1. R-3m RbTmS2(10-14) on P-3m1 AgScSe2(10-10): ML-r2SCAN+rVV10 with HSE06 band edges (remark: 4f levels left out) VBO (film − the substrate) -0.99 eV
2. Pna2_1 BiInO3(100) covered by I-42m Cu2ZnGeS4(001): ML-r2SCAN+rVV10 with HSE06 band edges VBO (film − the substrate) 1.93 eV
3. Cmce FeSi2(110) on Cmc21 K2S3(110): ML-r2SCAN+rVV10 with HSE06 band edges VBO (film − the substrate) 0.38 eV
4. P2_1/c SrNb2O6(010) covered by I-42d CuInS2(101): ML-r2SCAN+rVV10 with HSE06 band edges VBO (film − the substrate) 2.86 eV